Surrogate-model predictions for known or invented materials:

Formula, Symmetry, Functional, r2SCAN-calculated ε_inf
In₅As₃Se₃, Cm, ML-r2SCAN meta-GGA, 9